Surrogate-model predictions

[ML-estimated HSE06] baddeleyite-type HfO2, Ag(Hf)–As(Hf) complex: pair binding energy (positive if bound) for n-type limit, E_F = E_c = -1.25 eV
[ML-estimated HSE06] theta-Al2O3, Ga(Al)–Ge(Al) complex (remark: shallow levels aren't counted): charge-state transition level (-/+) referenced to the VBM = 5.19 eV